ML-HSE predicts that LaYAu<sub>3</sub> (#63) has an estimated energy gap of 0.00 eV.

ML-r²SCAN gives Y<sub>21</sub>Pd<sub>6</sub>Rh<sub>3</sub>S<sub>23</sub> (#63) an incompressibility of 92 GPa.

ML-HSE predicts that LuGaO<sub>3</sub> (#186) (remark: without LO-TO splitting) has a top zone-centre optical mode of 718 cm⁻¹.

ML-r²SCAN+rVV10 gives CaGa<sub>2</sub>S<sub>4</sub> (#66) an estimated energy gap of 3.10 eV.

ML-r²SCAN+rVV10 predicts that LuCCl (#12) has an E<sub>f</sub> of -1.50 eV/atom.

ML-HSE gives a (20-1)-oriented K<sub>2</sub>Fe<sub>3</sub>O<sub>4</sub> surface (#15) (from the bulk band edges) a VBM depth below vacuum of 3.21 eV.

ML-r²SCAN+rVV10 with HSE06 band edges predicts that ZrRh<sub>3</sub>(111)/RbLaO<sub>2</sub>(10-14) (remark: this method failed a lab check) has an n-type Schottky barrier height of 1.58 eV.

ML-HSE predicts that Si<sub>21.6</sub>Ti<sub>13.6</sub>Y<sub>2.6</sub>O<sub>37.9</sub>N<sub>24.3</sub> glass (remark: a learned potential made the glass) has an estimated gap with tail states of 3.04 eV.

ML-r²SCAN gives a (111)-oriented LaRu<sub>2</sub>Si<sub>2</sub> surface (#70) a vacuum work function of 3.23 eV.

ML-HSE predicts that Rb<sub>4</sub>AgAuAs<sub>2</sub> (#12) has an estimated energy gap of 1.67 eV.

ML-r²SCAN+rVV10 gives a (001)-oriented K<sub>4</sub>NaVWO<sub>4</sub>F<sub>8</sub> surface (#11) a VBM depth below vacuum of 6.31 eV.

ML-HSE gives AuBi(SO<sub>4</sub>)<sub>2</sub> (#12) an estimated energy gap of 4.27 eV.